Estimates, from a fitted model

For each compound: ML-estimated elastic constant C13 [GPa]; ML-estimated temperature of fusion [K]; ML-estimated hardness [gigapascals]; ML-estimated Debye θ [K]
Nd2Sb0.95N0.05 (I4/mmm) | 37, 1900, 2.86, 221
P2Au15 | 130, 1000, 1.87, 138
Be2CO4 | 63, 1300, 8.2, 731
Si3Pb5O11 | 19, 1100, 3.89, 259
Ca(NaO)2 | 37, 1700, 2.50, 554
Zr3Pd2 | 110, 1500, 3.92, 230
Ba(CsO)2 | 13, 1100, 1.52, 149
TbYb3V3RhO15 | 90, 2000, 8.2, 407